{"compound": "La12Mg2Tl3GaCo13", "space_group": "I4/m", "method": "ML-r2SCAN", "remark": "without LO-TO splitting", "highest phonon wavenumber at q = 0 (without LO–TO splitting) [cm^-1]": 247}
{"compound": "Mg₂TeS", "space_group": "P4bm", "method": "ML-r2SCAN+rVV10", "predicted band gap Eg [eV]": 2.80}
{"compound": "largely disordered LaMo on top of zirconia, interfacial oxygen 7 nm⁻²", "method": "ML-r2SCAN", "remark": "a learned potential made the glass; this method failed a lab check", "WF_eff [eV]": 3.42}
{"compound": "Na₉Cd₄SnP₇", "space_group": "P-1", "method": "ML-r2SCAN", "ε(0)": 17.7}
{"compound": "PdCu/Cd₂SeTe (001) Schottky junction", "method": "ML-r2SCAN with HSE06 band edges", "remark": "this method failed a lab check", "n-SBH [eV]": 0.10}
{"compound": "amorphous Ge₂₅Ga₇Se₆₈", "method": "ML-r2SCAN", "remark": "a learned potential made the glass", "low-frequency dielectric constant": 8.8}
{"compound": "bilayer Na2Sn(OH)6", "method": "ML-r2SCAN+rVV10", "remark": "this method failed a lab check", "interfacial work of separation [J/m²]": 0.434}
{"compound": "Ba₅Sc₃PtAu", "space_group": "Fmmm", "system": "(1 0 0)-oriented surface", "method": "ML-r2SCAN", "electron work function [eV]": 2.46}
{"compound": "Tl₅MnF₈", "space_group": "Cmmm", "method": "ML-r2SCAN+U+rVV10", "conduction-band effective mass [m_e]": 11.6}
{"compound": "Ca₂ZnO₃", "space_group": "Pnma", "system": "(0 1 3)-oriented surface, from the bulk band edges", "method": "ML-r2SCAN", "valence band maximum below the vacuum level [eV]": 4.45}
{"compound": "amorphous In62Al30Ir8 oxide", "method": "ML-r2SCAN", "remark": "a learned potential made the glass", "low-frequency dielectric constant": 14.1}
{"compound": "K0.5Na0.5SbO3/Ca0.5Pb0.5Sn0.5Ti0.5O3 on SrZr0.5Hf0.5O3(001)", "method": "an ML model of a dielectric-dependent hybrid with spin–orbit coupling", "remark": "this method failed a lab check", "conduction-band offset (second layer minus the first layer) [eV]": 2.65}
{"compound": "Pt₄Rh₅", "space_group": "I4/mmm", "system": "(0 0 1)-oriented surface", "method": "ML-r2SCAN+rVV10", "E_surf [J/m²]": 2.69}
{"compound": "Ag2OF2", "space_group": "C2/m", "method": "ML-r2SCAN", "hole effective mass [m_e]": 2.60}
{"compound": "amorphous Co59C35N6 at 1.881 g/cm³", "method": "ML-r2SCAN+rVV10", "remark": "a learned potential made the glass", "elastic modulus [GPa]": 153}
{"compound": "hafnium nitride (100) contact to molybdenum disulfide monolayer", "method": "ML-r2SCAN+rVV10 with HSE06 band edges", "remark": "this method failed a lab check", "n-SBH [eV]": 0.32}
{"compound": "Tc₅PtSr₂", "space_group": "P-4m2", "system": "(2 2 1)-oriented surface", "method": "ML-r2SCAN", "E_surf [J/m²]": 1.31}
{"compound": "PSe₂", "space_group": "C2", "method": "ML-r2SCANh", "remark": "without LO-TO splitting", "highest phonon wavenumber at q = 0 (without LO–TO splitting) [cm^-1]": 440}
{"compound": "KSbS₂", "space_group": "Fd-3m", "system": "(1 0 0)-oriented surface", "method": "ML-r2SCAN+rVV10", "valence band maximum below the vacuum level [eV]": 4.39}
{"compound": "face-centered cubic Au", "system": "isolated Ir solute atom", "method": "ML-r2SCAN", "ΔH_sol (elemental solute reference) [eV]": 1.30}
{"compound": "t-ZrO₂ (100)/antimony telluride (0001) heterojunction", "method": "ML-r2SCAN+rVV10 with HSE06 band edges", "valence-band offset (film minus the substrate) [eV]": -2.25}
{"compound": "La₀.₅Bi₀.₅Sc₀.₅Y₀.₅O₃/strontium stannate interface (substrate: KTaO₃(001))", "method": "an ML model of a dielectric-dependent hybrid with spin–orbit coupling", "remark": "this method failed a lab check", "valence-band offset (first layer minus the second layer) [eV]": 1.68}
{"compound": "Fm-3m DyH2(111) on C2/m As2Te3(100)", "method": "ML-r2SCAN+rVV10 with HSE06 band edges", "remark": "this method failed a lab check; 4f levels left out", "n-SBH [eV]": 0.13}
{"compound": "Rb₄ThW₄S₁₆", "space_group": "C2/c", "system": "Rb on the Th site (Rb_{Th})", "method": "ML-r2SCAN with HSE06 band edges", "remark": "further charges may be stable", "donor level (+1/0) above Ev [eV]": 0.65}
{"compound": "Si₁₄Pd₃C₅", "space_group": "F-43m", "system": "temperature: 300", "method": "ML-r2SCAN+rVV10", "isotropic average of the lattice thermal conductivity tensor at 300 K without isotopic disorder (phonon Boltzmann equation, r2SCAN meta-GGA) [W/m-K]": 10.4}
{"compound": "LaEu₃Mg₉Sb₉", "space_group": "R3c", "system": "(01-12)-oriented surface", "method": "ML-r2SCAN+rVV10", "E_surf [J/m²]": 0.73}
{"compound": "Cd2CoSbO6", "space_group": "C2/m", "method": "ML-r2SCAN+U", "formation enthalpy [eV atom⁻¹]": -1.42}
{"compound": "V3S2Br2", "space_group": "P-3m1", "system": "(0001) surface", "method": "ML-RPBE", "DFT-RPBE OH adsorption energy [eV]": 1.42}
{"compound": "MnSnWO₆", "space_group": "P321", "method": "ML-r2SCAN+U and HSE06", "ε(0)": 18.4}
{"compound": "rhenium monosilicide on top of silica", "method": "ML-r2SCAN", "remark": "a learned potential made the glass; this method failed a lab check", "WF_eff [eV]": 4.33}
{"compound": "amorphous As₂₉S₇₁", "method": "ML-HSE06", "remark": "a learned potential made the glass", "predicted band gap excluding tail states [eV]": 2.80}
{"compound": "CuZn (110)/TiAl-terminated antiperovskite-structured Ti₃AlN (111)", "method": "ML-r2SCAN+rVV10", "remark": "this method failed a lab check", "ideal work of separation (W_sep) [J/m²]": 3.73}